Output of a DFT surrogate for possibly hypothetical materials

1. trigonal La$_{3}$PS$_{2}$ (P-3m1): ML-r2SCAN+rVV10 enthalpy of formation -2.30 eV/atom
2. monoclinic Hf$_{4}$CuSi$_{4}$ (C2/m): ML-r2SCAN+rVV10 enthalpy of formation -0.80 eV/atom
3. FeGa3 (P2/c): ML-DFT (PBEsol) enthalpy of formation -0.21 eV/atom
4. tetragonal Sm$_{16}$Zn$_{7}$CoBi$_{24}$Sb$_{8}$ (I-4): ML-r2SCAN+rVV10 enthalpy of formation -0.68 eV/atom
5. cubic Y$_{3}$ZrNb$_{2}$Pt$_{18}$ (P-43m): ML-r2SCAN meta-GGA enthalpy of formation -0.96 eV/atom
6. triclinic Ba$_{3}$Cd$_{4}$Pb$_{7}$ (P-1): ML-r2SCAN meta-GGA enthalpy of formation -0.40 eV/atom
7. orthorhombic RbFeH$_{2}$ (Pnma): ML-r2SCAN meta-GGA enthalpy of formation -0.01 eV/atom
8. BaGa2O4 (Pnma): ML-r2SCAN meta-GGA enthalpy of formation -2.28 eV/atom